Ba2ZnAs2 (space group Ibam), neutral Ba vacancy, Ba-rich by ML-r²SCAN+rVV10 → energy of formation 4.04 eV
Y5Re2 (space group C2/c), Re and Y on each other's sites, charge: 0 by ML-r2SCAN → swap energy ΔE_swap for two nearby atoms 3.90 eV
P63/mmc Lu(10-10) on P-62m CaAgAs(10-10) by ML-r²SCAN+rVV10 with HSE06 band edges (remark: this method failed a lab check) → electron Schottky barrier -0.06 eV
CaMgO5Sc2 (space group P-3m1, No. 164) by ML-HSE06 → predicted band-gap energy 4.81 eV